| compound | space group | system | functional | remark | result |
|---|---|---|---|---|---|
| triclinic hafnium tin oxide Hf$_{7}$SnO$_{16}$ | #1 | Br$_\text{i}$ defect | an ML model of the study of a defect (r2SCAN, against HSE06's band edges) | further charges may be stable | defect formation energy at mid-gap under the most favorable growth conditions 6.7 eV |
| Li2NiSi3O8 | P4332 | - | ML-r2SCAN+U and HSE06 | - | low-frequency dielectric constant 8 |